At the ML-r²SCAN level, Zn4Au3Ge in I4/mmm shows an ε″ (interband, 1 eV) of 55.9.
At the ML-r²SCAN level, YCuPtIn in F4̄3m, #216 shows a hydrostatic bulk modulus of 113 GPa.
According to ML-r²SCAN, Ba₂IrAuSb₆ in Fm3̄m, #225 has an ε″ (interband, 5 eV) of 6.80.
At the ML-r2SCAN and r2SCAN+rVV10 level, Tl₂HgI₄ in P4/m, #83 shows an ω_LO,max of 154 cm-1.
According to ML-r²SCAN, Li₃Mo₇WN₁₃ in P2/c, #13 has an optical index n of 3.78.
At the ML-r2SCAN+U level, MnGaF₄ in P1̄, #2 shows a longitudinal sound velocity of 5.24 km s⁻¹.
At the ML-r2SCAN+U and HSE06 level, Rb₄KF₅ in I4/m, #87 shows a total IR intensity of 1335 km/mol.
According to ML-GGA-PBEsol, TlNb6S8 in P-6 has a magnetic moment of 0.000 Bohr magnetons per atom.
According to ML-r²SCAN, La₃Zn₂Mg₉ in Immm, #71 has an ε″ (interband, 1.25 eV) of 34.6.
According to ML-r²SCAN, Ba2TiGe2O8 in P4bm has a magnetic moment of 0.000 Bohr magnetons per atom.
According to ML-r2SCAN + spin-orbit coupling, Sr₂MgMoN₄ in Pmmn, #59 has a bandgap (r2SCAN, SOC included) of 1.86 eV.
According to ML-r2SCAN shifted to the HSE06 gap, Cu5SnO4(BO3)2 in P21/c has an optical absorption edge at 1 μm⁻¹ (direct transitions only) of 3.43 eV.
According to ML-r2SCAN+U, Li₃V(SiO₄)₂ in C2/m, #12 has a Young's modulus of elasticity of 141 GPa.
At the ML-r2SCAN+rVV10 shifted to the HSE06 gap level, CsK₂AgCl₄ in Cmcm, #63 shows a ν_d of 40.8.
At the ML-r²SCAN level, ordered ZrAl₀.₅In₀.₅Rh in P4mm, #99 shows a universal anisotropy index (5G_V/G_R + K_V/K_R − 6) of 1.58.
According to ML-r2SCAN+rVV10, K₄SeCl₂ in I4₁/amd, #141 has a cohesive energy per atom of 3.10 eV/atom.
According to ML-r²SCAN, Ca₂Co₄Ga₃Y in P4̄m2, #115 has an absorption cross section per unit volume of a small sphere in water from 700 to 1350 nm of 5.07 μm²/μm³.
According to ML-r2SCAN shifted to the HSE06 gap, Li2SrSiO4 in P21/c has an absorption coefficient at 589 nm from direct transitions of 0.0 per μm.
At the ML-r²SCAN level, Mn₄Co₃Al in I4̄m2, #119 shows a Young's modulus of elasticity of 228 GPa.
At the ML-r²SCAN level, MnZn₆Au₁₃ in R3̄m, #166 shows a 633 nm reflectance of 77.6 %.
According to ML-r2SCAN+rVV10, the B-terminated aluminium diboride-type aluminum diboride (0001)/beryllium(0001) interface (remark: this method failed a lab check) has a contact angle θ of 65 degrees.
At the ML-r2SCAN + spin-orbit coupling level, YPaGe₂O₈ in I4̄m2, #119 shows a bandgap (r2SCAN, SOC included) of 3.33 eV.
According to ML-r²SCAN, Ga₇Rh₃ in C2/m, #12 has a maximum plasma energy ħω_p of 5.03 eV.
According to ML-r2SCAN shifted to the HSE06 gap, Al₃Si₄SeO₁₂ in P1̄, #2 has an optical absorption edge at 1 μm⁻¹ (direct transitions only) of 2.80 eV.